Estimated by a model fitted to DFT

Q: What does ML-predicted HSE06 hybrid DFT give for the Si–Cl complex (Si_{Ga}–Cl_{N}) in wurtzite GaN?
A: The binding energy of the complex (Fermi level in the middle of the gap, energy released on pairing) is -1.36 eV.

Q: What does ML-predicted HSE06 hybrid DFT give for the In–Cd complex (In_{Zn}–Cd_{Zn}) in zinc-blende ZnSe?
A: The binding energy of the complex (Cd_{Zn}^0 + In_{Zn}^+ -> (Cd_{Zn}-In_{Zn})^+, energy released on pairing) is 0.06 eV.

Task: estimate the estimated HSE06 hybrid DFT result for Ga on Be's site next to interstitial H in wurtzite BeO (P63mc).
Answer: binding energy of the complex (Ga_{Be}^3- + H_{i}^- -> (Ga_{Be}-H_{i})^4-, energy released on pairing) -0.78 eV

Task: estimate the ML-predicted HSE06 hybrid DFT result for the H–Ge complex (H_{i}–Ge_{Mo}) in 2H-MoS2 (P6_3/mmc).
Answer: binding energy of the complex (Ge_{Mo}^2- + H_{i}^+ -> (Ge_{Mo}-H_{i})^-, energy released on pairing) 1.57 eV

Q: What does ML-HSE06 hybrid DFT give for interstitial Cr next to interstitial Ni in diamond cubic Si (Fd-3m)?
A: The binding energy of the complex (Cr_{i}^+ + Ni_{i}^0 -> (Cr_{i}-Ni_{i})^+, energy released on pairing) is 0.22 eV.

Q: What does ML-HSE06 hybrid DFT give for C on Al's site next to interstitial Ni in α-Al2O3 (R-3c)?
A: The binding energy of the complex (Fermi level in the middle of the gap, energy released on pairing) is 2.24 eV.

Task: estimate the ML-predicted HSE06 hybrid DFT result for the H–Y complex (H_{i}–Y_{Si}) in alpha-quartz SiO2 (P3_221).
Answer: binding energy of the complex (Y_{Si}^+ + H_{i}^+ -> (Y_{Si}-H_{i})^2+, energy released on pairing) 0.7 eV

Task: estimate the ML-estimated HSE06 hybrid DFT result for a vanadium interstitial defect paired with substitutional C on the O site in bixbyite In2O3.
Answer: binding energy of the complex (C_{O}^2+ + vanadium_{i}^+ -> (C_{O}-vanadium_{i})^3+, energy released on pairing) 0.54 eV